# Values estimated by a neural network

| Compound | Symmetry | Case | Theory | Remark | Result |
|---|---|---|---|---|---|
| Ag4 B2 Cu1 Ga3 O10 | R3m | - | ML-HSE06 | - | electronic contribution to the dielectric constant 4.35 |
| Be7 Cr1 Mg1 Sb3 Te14 | P1 | - | ML-r2SCAN+rVV10 | - | effective hole mass 0.78 m0 |
| Cl6 Li1 Na5 | C2/m | - | ML-r²SCAN | - | high-frequency dielectric constant ε∞ (r2SCAN) 2.47 |
| rhombohedral Bi (01-12) deposited on tetragonal Sr3SiO5 (110) | - | - | ML-r2SCAN+rVV10 | this method failed a lab check | separation work 0.59 J/m^2 |
| half-Heusler TmNiSb (110)/tetragonal AlInAs2 (001) [zincblende (100)] interface | - | - | ML-r2SCAN+rVV10 with HSE06 band edges | 4f levels left out | hole barrier from TmNiSb into AlInAs2 0.70 eV |
| triclinic Ca2V2O7 (001) deposited on rhombohedral Ca2AsI (10-14), fit 2 | - | - | ML-r2SCAN+rVV10 | this method failed a lab check | separation work 0.75 J/m^2 |
| c-BN (110)–HfNi2Si2 interface | - | - | ML-r2SCAN with HSE06 band edges | this method failed a lab check | ΦBn 2.88 eV |
| two-layer Na2Pt(OH)6 | - | - | ML-r2SCAN+rVV10 | this method failed a lab check | interfacial work of separation 0.620 J/m^2 |
| SrMgSbF | P4/nmm | - | ML-r2SCAN+rVV10 | - | effective hole mass 0.55 m0 |
| O16 Pb1 Th7 | P1 | - | ML-r²SCAN | - | high-frequency dielectric constant ε∞ (r2SCAN) 4.77 |
| interface between Bi3Sr and amorphous SiO2 | - | - | ML-r²SCAN | a learned potential made the glass; this method failed a lab check | Φm,eff 3.32 eV |
| half-Heusler LiZnP (110)/half-Heusler TaRuSb (110) interface | - | - | ML-r2SCAN+rVV10 with HSE06 band edges | - | hole barrier from LiZnP into TaRuSb -0.44 eV |
| Fe4 Sc1 Si4 Ta2 | C2/m | - | ML-r²SCAN | - | predicted band gap 0.00 eV |
| Cl2 Cr6 H8 N4 Se1 | P1 | - | ML-r2SCAN+rVV10 | - | electron effective mass m* 4.3 m0 |
| L21 Co2FeAl (110) deposited on TiSi2 (010) [Cmcm] | - | - | ML-r2SCAN+rVV10 | this method failed a lab check | separation work 4.09 J/m^2 |
| Ge1 Rh2 Ru3 Sc3 | P-62m | - | ML-r²SCAN | - | formation energy from the elements -0.66 eV atom⁻¹ |
| Pd (100) contact to 1L ZrNCl | - | - | ML-r2SCAN+rVV10 with HSE06 band edges | this method failed a lab check | ΦBn 0.20 eV |
| amorphous silicon-antimony-tellurium-sulfur (13 at.% Si, 11 at.% Sb, 60 at.% Te and 16 at.% S) | - | - | ML-r²SCAN | a learned potential made the glass | εs 21.7 |
| In0.625Ga0.375As0.6875P0.3125/Zn0.125Mg0.875S0.375Se0.625 heterojunction grown on InAs(001) | - | - | ML-HSE06+SOC | this method failed a lab check | electron barrier from In0.625Ga0.375As0.6875P0.3125 into Zn0.125Mg0.875S0.375Se0.625 1.08 eV |
| interface between Co (0001) and polar orthorhombic hafnia-type HfO2 (110) | - | - | ML-r2SCAN+rVV10 | this method failed a lab check | ideal work of separation (W_sep) 1.76 J/m^2 |
| Ir1 Ru1 Sn6 | C2221 | (221)-oriented surface | ML-BEEF-vdW, on RPBE's structures | - | E_ads(S) from BEEF-vdW -0.78 eV |
| CuAuSe2S2 | P21/m | (10-1) surface, from the bulk band edges | ML-r²SCAN | - | E_vac − E_VBM 5.31 eV |
| Na2Sc2ZrS6 | C2/m | Gd on Na's site | ML-r2SCAN with HSE06 band edges | further charges may be stable; 4f levels left out | (0/-) CTL above the VBM 2.60 eV |
| Al6 B5 Cl3 O15 | P63/m | (10-10)-oriented surface, from the bulk band edges | ML-HSE06 | - | E_vac − E_VBM 9.40 eV |